Learned estimates of DFT results:

[ML-r²SCAN] Hf6Ta12Nb2ZnGa3 (P-4m2): sunlight absorbed by an opaque piece = 37 %
[ML-r²SCAN] In2PtS4 (Fd-3m): sunlight absorbed by an opaque piece = 70 %
[ML-r²SCAN] Ga4W3 (P6/mmm): sunlight absorbed by an opaque piece = 41 %
[ML-r²SCAN+rVV10] La2Y3ScTe6 (C2/m): sunlight absorbed by an opaque piece = 48 %